ML-r²SCAN with HSE06 band edges predicts that the Ti3Pd5/AlGaN2(0001) interface (remark: this method failed a lab check) has a φ_Bn of 1.28 eV.

ML-r²SCAN with HSE06 band edges predicts that the ZrBi/SiGe(110) interface (remark: this method failed a lab check) has a φ_Bn of 0.53 eV.

ML-r²SCAN with HSE06 band edges gives the CoAl/Si(100) interface, with segregated Hf (remark: this method failed a lab check) a φ_Bn of 0.41 eV.

ML-r²SCAN with HSE06 band edges predicts that the Be5Au/O-terminated diamond(110) interface (remark: this method failed a lab check) has a φ_Bn of 2.62 eV.